Estimates for ideal, clean interfaces

MgI₂(0001) deposited on B(011̄2) by surrogate r2SCAN+rVV10 → ideal work of separation (W_sep) 0.3 J/m²
P-3m1 MgI2(0001) on F-43m InP(110) by surrogate r2SCAN+rVV10 → ideal work of separation (W_sep) 0.2 J/m²
HoHg(111) deposited on Nb(110) by surrogate r2SCAN+rVV10 → ideal work of separation (W_sep) 2.8 J/m²
R-3 ZnGeO3(0001) on Fm-3m NaF(100) by surrogate r2SCAN+rVV10 → ideal work of separation (W_sep) 0.6 J/m²
NdZn(100) deposited on LaNi₂(111) by surrogate r2SCAN+rVV10 → ideal work of separation (W_sep) 2.4 J/m²
PdCoO₂(011̄2) deposited on Nb₆C₅(111̄) by surrogate r2SCAN+rVV10 → ideal work of separation (W_sep) 2.9 J/m²
Y₂C₃(100) deposited on Ba₂Nb₅O₉(001) by surrogate r2SCAN+rVV10 → ideal work of separation (W_sep) 1.9 J/m²
P63/mmc Cr2AlC(10-10) on P21/c NdSe2(100) by surrogate r2SCAN+rVV10 (remark: this method failed a lab check: work of separation) → ideal work of separation (W_sep) 1 J/m²
Sb(0001) on Ta2C(01−12) (anti-CdI2 structure) by surrogate r2SCAN+rVV10 (remark: this method has passed no lab check, and failed one on pairs that react) → separation work 2.3 J/m²
Cu(001) on a LiGaO₂(100) substrate by surrogate r2SCAN+rVV10 (remark: this method failed a lab check: a work of adhesion's change between two substrates) → separation work 1.8 J/m²
Ru₂Si(001) deposited on Pt₃Ge(211) by surrogate r2SCAN+rVV10 → ideal work of separation (W_sep) 3.8 J/m²
R-3m Sr3P2O8(01-15) on R-3m SrCN2(11-20) by surrogate r2SCAN+rVV10 → ideal work of separation (W_sep) 0.8 J/m²